Estimates for ideal, clean interfaces

surrogate r²SCAN+rVV10 predicts that Fm-3m YPo(100) on Fd-3m YIr2(110) has an interfacial work of separation of 2.6 J m-2.

surrogate r²SCAN+rVV10 predicts that the hexagonal NiSb(10-10)/trigonal Nd2O2Se(0001) interface (remark: this method failed a lab check: work of separation) has an interfacial work of separation of 0.54 J m-2.

surrogate r²SCAN+rVV10 gives the tetragonal Nb5Se4(110)/orthorhombic BaI2(101) interface (remark: this method failed a lab check: work of separation) an interfacial work of separation of 0.59 J m-2.

surrogate r²SCAN+rVV10 gives Im-3m Fe(110) on Fm-3m HoTe(100) an interfacial work of separation of 2 J m-2.

surrogate r²SCAN+rVV10 predicts that the orthorhombic YGe(010)/orthorhombic CuTe(001) interface has an interfacial work of separation of 1.24 J m-2.

surrogate r²SCAN+rVV10 gives Fd-3m PrMg2(110) on I-42d ZnSnSb2(110) (remark: this method failed a lab check: work of separation) an interfacial work of separation of 1.97 J m-2.

surrogate r²SCAN+rVV10 predicts that Pm-3m CuAu3(110) on P63/mmc WS2(0001) (remark: this method failed a lab check: work of separation) has an interfacial work of separation of 0.87 J m-2.

surrogate r²SCAN+rVV10 predicts that the tetragonal InGaSb2(001) [zincblende (100)]/cubic C(100) interface has an interfacial work of separation of 2.07 J m-2.

surrogate r²SCAN+rVV10 predicts that the cubic LaAlO3(110)/monoclinic HfSe3(001) interface has an interfacial work of separation of 0.45 J m-2.

surrogate r²SCAN+rVV10 predicts that the L12 NbRh3(111)/orthorhombic SrCaGe(001) interface (remark: this method failed a lab check: work of separation) has an interfacial work of separation of 2.37 J m-2.

surrogate r²SCAN+rVV10 gives the α-MoB(001)/rhombohedral AgScO2(01-12) interface (remark: this method failed a lab check: work of separation) an interfacial work of separation of 1.87 J m-2.

surrogate r²SCAN+rVV10 predicts that the tetragonal MoO2(001)/tetragonal Cs2HgO2(001) interface (remark: this method failed a lab check: work of separation) has an interfacial work of separation of 0.47 J m-2.

surrogate r²SCAN+rVV10 gives the cuprite Cu2O(110)/tetragonal ScVO4(100) interface an interfacial work of separation of 0.99 J m-2.

surrogate r²SCAN+rVV10 gives the hexagonal LiO(10-12)/half-Heusler YNiSb(110) interface an interfacial work of separation of 3.82 J m-2.

surrogate r²SCAN+rVV10 gives the cubic ZrRu(110)/fergusonite GdNbO4(110) interface (remark: this method failed a lab check: work of separation) an interfacial work of separation of 1.95 J m-2.

surrogate r²SCAN+rVV10 predicts that Fd-3m La2Zr2O7(110) on P-43m Cu3VSe4(110) has an interfacial work of separation of 0.73 J m-2.

surrogate r²SCAN+rVV10 gives rutile-type RuO2(101) with a TiN(001) overlayer (remark: this method has passed no lab check, and failed one on pairs that react) an interfacial work of separation of 2.51 J m-2.

surrogate r²SCAN+rVV10 gives the MAX-phase V2GaC(10-10)/trigonal Ag2F(01-11) interface an interfacial work of separation of 1.85 J m-2.

surrogate r²SCAN+rVV10 gives the tetragonal YB4(100)/cubic NaBr(100) interface (remark: this method failed a lab check: work of separation) an interfacial work of separation of 0.72 J m-2.

surrogate r²SCAN+rVV10 predicts that the hexagonal Ti2AlC(0001)/scheelite CaWO4(101) interface (remark: this method failed a lab check: work of separation) has an interfacial work of separation of 1.77 J m-2.

surrogate r²SCAN+rVV10 gives the cubic HfRu(100)/pyrochlore Gd2Ti2O7(100) interface (remark: this method failed a lab check: work of separation) an interfacial work of separation of 2.38 J m-2.

surrogate r²SCAN+rVV10 predicts that the rhombohedral MoB2(10-14)/bcc Mo(111) interface has an interfacial work of separation of 4.06 J m-2.

surrogate r²SCAN+rVV10 predicts that Fm-3m TaN(100) on Im-3m Ta(110) has an interfacial work of separation of 3.64 J m-2.

surrogate r²SCAN+rVV10 predicts that the cubic HfW2(110)/rhombohedral LaCuO3(10-14) interface has an interfacial work of separation of 5.8 J m-2.